Estimates, from a fitted model

Columns: ML-estimated formation enthalpy [eV/atom]; ML-estimated bulk modulus K [GPa]; ML-estimated Debye temperature θ_D [kelvin]; ML-estimated volume per atom [Å³/atom]
PBr2 (P-3m1) is -0.44 10.2 139 31.3
Pr2Co2Cd is -0.15 62 206 22.0
YS3 is -1.6 54 296 21.3
Ti2Ir is -0.67 188 329 15.64
LaNO is -2.4 126 371 15.05
Ni2Fe is -0.08 179 451 11.31
Sc2Ir2O7 is -2.3 222 448 10.87
CoS3 is -0.44 92 485 15.52